| Formula | Symmetry | Functional | Remark | Result |
|---|---|---|---|---|
| amorphous iron-tantalum-boron-carbon (65 at.% Fe, 6 at.% Ta, 26 at.% B and 3 at.% C) | - | ML-r2SCAN meta-GGA | a learned potential made the glass | ΔEf 0.01 eV atom⁻¹ |
| Hf4AlCrO6 | Fmmm, No. 69 | ML-r2SCAN meta-GGA | without LO-TO splitting | highest optical phonon frequency at Γ 678 cm-1 |